At the ML-r2SCAN+rVV10 level, Cs5RbGa3Sb2Br21 (Cc) shows a cohesive energy of 2.94 eV/atom.
At the ML-r2SCAN+rVV10 level, C<sub>5</sub>H<sub>9</sub>N<sub>3</sub>O<sub>2</sub> (P2<sub>1</sub>/m) shows a cohesive energy of 4.49 eV/atom.
At the ML-r2SCAN meta-GGA level, Na<sub>2</sub>CrKSe<sub>4</sub> (P2/m) shows a cohesive energy of 3.08 eV/atom.
At the ML-r2SCAN meta-GGA level, Ca4GaFe (C2/m) shows a cohesive energy of 2.68 eV/atom.
At the ML-r2SCAN+rVV10 level, Ca6Cd2SnPb3Cl24 (C2/c) shows a cohesive energy of 3.74 eV/atom.
At the ML-r2SCAN meta-GGA level, Ca<sub>3</sub>Zn<sub>2</sub> (Immm) shows a cohesive energy of 1.99 eV/atom.
According to ML-r2SCAN+rVV10, Cs<sub>2</sub>TaBr<sub>4</sub>F<sub>2</sub> (C2/m) has a cohesive energy of 4.11 eV/atom.
At the ML-r2SCAN+rVV10 level, Y<sub>12</sub>Th<sub>8</sub>Ag<sub>5</sub>Bi<sub>5</sub>Sb<sub>10</sub> (P2/m) shows a cohesive energy of 4.90 eV/atom.
At the ML-r2SCAN meta-GGA level, MgAg<sub>2</sub>CuIn (P3m1) shows a cohesive energy of 2.81 eV/atom.
At the ML-r2SCAN+rVV10 level, YSb3 (Pm-3m) shows a cohesive energy of 3.75 eV/atom.
According to ML-r2SCAN meta-GGA, Lu<sub>2</sub>GeO<sub>5</sub> (P4/nbm) has a cohesive energy of 6.42 eV/atom.
At the ML-r2SCAN+rVV10 level, BaCoAs (P-6m2) shows a cohesive energy of 4.05 eV/atom.
At the ML-r2SCAN meta-GGA level, Ca<sub>4</sub>Sn<sub>2</sub>Te (I-42d) shows a cohesive energy of 3.47 eV/atom.
According to ML-r2SCAN meta-GGA, Eu<sub>3</sub>Sc<sub>2</sub>P<sub>2</sub>O<sub>9</sub> (I4/mmm) has a cohesive energy of 6.07 eV/atom.
At the ML-r2SCAN meta-GGA level, CaIr2O6 (P-31m) shows a cohesive energy of 5.09 eV/atom.
According to ML-r2SCAN meta-GGA, Li<sub>7</sub>LaCrCo<sub>5</sub> (P2/m) has a cohesive energy of 2.91 eV/atom.
According to ML-r2SCAN meta-GGA, ScZr<sub>2</sub>Ru<sub>5</sub>B<sub>2</sub> (P4/mbm) has a cohesive energy of 6.61 eV/atom.
According to ML-r2SCAN meta-GGA, Ac<sub>2</sub>Au<sub>2</sub>Pb (P4/mbm) has a cohesive energy of 4.24 eV/atom.
At the ML-r2SCAN+rVV10 level, Ca5Si2Te2 (Cmce) shows a cohesive energy of 4.05 eV/atom.
According to ML-r2SCAN meta-GGA, Y<sub>6</sub>MgZn<sub>5</sub> (Immm) has a cohesive energy of 3.13 eV/atom.
At the ML-r2SCAN meta-GGA level, La<sub>2</sub>Au<sub>3</sub>Cd<sub>5</sub> (Ibam) shows a cohesive energy of 2.85 eV/atom.
At the ML-r2SCAN meta-GGA level, Sc<sub>6</sub>Pt<sub>5</sub>Al (P2/m) shows a cohesive energy of 5.89 eV/atom.
According to ML-r2SCAN+rVV10, LiSbTe<sub>2</sub> (R-3m) has a cohesive energy of 2.84 eV/atom.
At the ML-r2SCAN+rVV10 level, Sr<sub>4</sub>Te<sub>3</sub>S (P2/c) shows a cohesive energy of 4.42 eV/atom.
According to ML-r2SCAN meta-GGA, RbNaEuTaO<sub>5</sub> (P4/nmm) has a cohesive energy of 5.72 eV/atom.
According to ML-r2SCAN meta-GGA, La2RhPt4Ga3 (P-4m2) has a cohesive energy of 5.44 eV/atom.
According to ML-r2SCAN+rVV10, Ni<sub>3</sub>PdAs<sub>3</sub> (R-3m) has a cohesive energy of 4.32 eV/atom.
According to ML-r2SCAN+rVV10, HfSn<sub>2</sub>PoO<sub>5</sub> (P2<sub>1</sub>) has a cohesive energy of 5.53 eV/atom.
According to ML-r2SCAN+rVV10, Ba3La2Sn4O12 (C2) has a cohesive energy of 5.67 eV/atom.
According to ML-r2SCAN meta-GGA, Ag<sub>2</sub>Y<sub>9</sub>Ga (P4/mmm) has a cohesive energy of 3.95 eV/atom.
According to ML-r2SCAN meta-GGA, Sc<sub>2</sub>TiSn<sub>4</sub>SbSe (Amm2) has a cohesive energy of 4.05 eV/atom.
At the ML-r2SCAN meta-GGA level, KZnSeF (P6<sub>3</sub>mc) shows a cohesive energy of 3.29 eV/atom.